Estimates for ideal, clean interfaces

Q: What does surrogate r2SCAN+rVV10 give for cubic PbSe(110) grown on hexagonal CdSe(11-20)?
A: The separation work is 0.41 J/m^2.

Q: What does surrogate r2SCAN+rVV10 give for hexagonal Co(10-11) grown on hexagonal CdSe(10-10) (remark: this method failed a lab check: work of separation)?
A: The separation work is 1.28 J/m^2.

Task: estimate the surrogate r2SCAN+rVV10 result for tetragonal ScVO4(110) grown on rhombohedral CuInO2(01-12).
Answer: separation work 0.86 J/m^2

Task: estimate the surrogate r2SCAN+rVV10 result for cubic HoTl(110) grown on trigonal CaZn2As2(10-11) (remark: this method failed a lab check: work of separation).
Answer: separation work 1.25 J/m^2

Task: estimate the surrogate r2SCAN+rVV10 result for Al3Sc(111) on top of tetragonal zirconia-structured HfO2(101) (remark: this method failed a lab check: a work of adhesion's change between two substrates).
Answer: ideal work of separation (W_sep) 1.3 J/m^2

Q: What does surrogate r2SCAN+rVV10 give for Fm-3m Th(111) on P21/c ZrO2(110) (remark: this method failed a lab check: work of separation)?
A: The separation work is 1.66 J/m^2.

Q: What does surrogate r2SCAN+rVV10 give for Mo(110) on MoSi-ended Mo3Si(001) (A15 structure) (remark: this method has passed no lab check, and failed one on pairs that react)?
A: The ideal work of separation (W_sep) is 4.85 J/m^2.

Task: estimate the surrogate r2SCAN+rVV10 result for cubic BaNbO3(100) grown on tetragonal Co2B(101).
Answer: separation work 3.03 J/m^2